The following values are all machine-learning estimates of the named functional's results, rather than calculations or measurements. Some random noise has been added.

The predicted binding energy (separated minus paired, all defects neutral) for B on the Ge sublattice and B at an interstitial site on neighbouring sites in SiGe, ordered as zinc blende (the real alloy is random), using ML-estimated HSE06, is 2.65 eV.
The ML-estimated r2SCAN+rVV10 result for the relaxed work of adhesion of an overlayer of CuPd(110) on GeO2(110) (rutile structure) with N at 3.7 atoms per nm² at the buried interface (remark: this method failed a lab check: a work of adhesion's change between two substrates) is 1.20 J/m².
When an interstitial Pd atom in the interfacial region of NiGe/Ge(111) (remark: an idealized interface) is treated with ML-estimated r2SCAN, the interface segregation energy (referenced to the dopant inside the semiconductor, negative if the best interface site attracts it) is -1.58 eV.
ML-estimated HSE06 neutral binding energy (referenced to the two isolated neutral defects, positive if pairing is favoured) for silicon containing an extra N atom between lattice sites and Ni on the Si sublattice as nearest neighbours: 1.67 eV.
System: a single Te atom replacing Si in the interfacial region of HfIr3/Si(001) (remark: an idealized interface); functional: ML-estimated r2SCAN; best-site segregation energy (interface minus semiconductor interior): -1.5 eV.
For an interstitial Fe atom located at the SiGe(001)/C49-TiSi2 boundary (remark: an idealized interface), the segregation energy (best interface site versus semiconductor bulk, negative values favour pile-up) expected from ML-estimated r2SCAN is -2.9 eV.
For a system consisting of substitutional Zr on the C site and a vacant lattice site on neighbouring sites in C, the ML-estimated HSE06 binding energy (cost of moving the two defects far apart, all species neutral) is about 8.22 eV.
In ML-estimated HSE06, the interstitial binding energy (relative to the existing neutral cluster and a distant neutral interstitial, positive if bound) associated with silicon containing Cl at an interstitial site attached to a dopant-vacancy complex of composition C3V is 4.6 eV.
